{"compound": "ZnMg2F6", "space_group": "P42/mnm", "method": "ML-r²SCAN+U", "highest long-wavelength LO phonon frequency ωLO [cm⁻¹]": 606}